ML-r²SCAN predicts that the crystalline TiWC2–HfO2 interface, interfacial oxygen 7 nm⁻² (remark: a learned potential made the glass) has a unrelaxed work of separation of 2.90 J/m².
an ML model of the study of adsorption in HSE06+D4 (starting from r2SCAN+rVV10's structures) gives the (211) surface of Ta3Pd (Pm-3n) an adsorption energy of CO by HSE06+D4 of -3.23 eV.
ML-r2SCAN with HSE06's shift gives amorphous Nb0.52Ta0.4Si0.08Ox (remark: a learned potential made the glass; this method failed a lab check) an estimated Tauc gap of 4.31 eV.
ML-r²SCAN predicts that Ni5PdPt4 (P4/mmm, #123) has an estimated band gap of 0.00 eV.
ML-r²SCAN gives the (120) surface of Hf8C3N4 (C2/m, #12) a work function of 2.90 eV.
ML-r²SCAN predicts that the (221) surface of CoNi3 (Pm-3m, #221) has a work function of 4.63 eV.
ML-r2SCAN with HSE06 band edges predicts that fluorine substituting for oxygen in CaZrGeO5 (P-1, #2) (remark: further charges may be stable) has a transition level above valence band (+1/0) of 4.39 eV.
ML-RPBE predicts that the (100) surface of Pb16S7 (I-43m) has an adsorption energy of O by RPBE of 0.76 eV.